Machine-learning estimates, not calculations

{"compound": "bixbyite In2O3", "system": "complex of Mo on the In sublattice and B at a site normally held by In at nearest-neighbour separation", "method": "ML-predicted HSE06", "binding energy (Fermi level at mid-gap) [eV]": 0.62}
{"compound": "monoclinic ZrO2", "system": "complex of a Mn atom occupying a Zr site and a Sc atom occupying a Zr site", "method": "ML-predicted HSE06", "association energy for Mn_Zr(+1) + Sc_Zr(-1) → Mn_Zr–Sc_Zr(0) [eV]": 0.34}
{"compound": "zircon, ZrSiO4", "system": "C on Si's site next to La on Zr's site", "method": "ML-estimated HSE06", "charge-neutral pair binding energy [eV]": 1.41}
{"compound": "MgO", "space_group": "Fm-3m", "system": "Nb at a Mg site beside a Fe atom occupying a Mg site", "method": "surrogate HSE06", "remark": "shallow levels aren't counted", "transition level below conduction band (+1/0) [eV]": 1.35}
{"compound": "monoclinic HfO2", "space_group": "P21/c", "system": "nearest-neighbor pair of a Li atom at an interstitial site and a V_O vacancy", "method": "ML-estimated HSE06", "remark": "shallow levels aren't counted", "E(+1/0) − E_VBM [eV]": 4.76}
{"compound": "bulk 2H-WS2", "system": "La_W-Re_W pair", "method": "ML-estimated HSE06", "charge-neutral pair binding energy [eV]": 1.48}
{"compound": "hexagonal La2O3", "system": "vacancy left by a missing La atom immediately neighbouring one Sc atom in place of a host La atom", "method": "ML-predicted HSE06", "neutral complex dissociation energy [eV]": 0.48}
{"compound": "GaAs", "space_group": "F-43m", "system": "Pd in interstitial configuration [0], zinc-blende", "method": "ML-r2SCAN", "migration energy [eV]": 0.39}
{"compound": "silicon", "system": "Ga on Si's site next to Se on Si's site", "method": "ML-predicted HSE06", "binding energy with pair and constituents neutral [eV]": 1.89}
{"compound": "4H-SiC", "system": "complex of nitrogen replacing a carbon atom and interstitial sodium", "method": "estimated HSE06", "fixed-charge binding energy (q = 0) [eV]": 0.45}
{"compound": "InGaZnO4", "space_group": "P2/m", "system": "K on Ga's site next to a vacancy of O, an ordered alloy", "method": "surrogate HSE06", "binding energy of the pair in charge state +1 [eV]": 1.95}
{"compound": "anatase TiO2", "system": "C on O's site next to Zr on Ti's site", "method": "ML-predicted HSE06", "binding energy in the neutral charge state [eV]": -0.14}
{"compound": "cubic BN", "system": "Mg-on-B substitution paired with Ta occupying one B site at nearest-neighbour distance", "method": "ML-predicted HSE06", "remark": "shallow levels aren't counted", "+1/0 level relative to the VBM [eV]": 3.91}
{"compound": "Al2O3", "system": "Mn atom at an interstitial site with charge 0, corundum", "method": "ML-r2SCAN", "kinetic barrier to long-range diffusion [eV]": 2.43}
{"compound": "diamond", "system": "interstitial C atom and a single Si atom replacing C on neighbouring sites", "method": "estimated HSE06", "pair binding energy for a Fermi level at the conduction band's bottom [eV]": 2.79}
{"compound": "zinc-blende SiGe", "space_group": "F-43m", "system": "Ag_Si-N_Si pair, an ordered alloy", "method": "surrogate HSE06", "complex binding energy with E_F at the valence band's top [eV]": 0.59}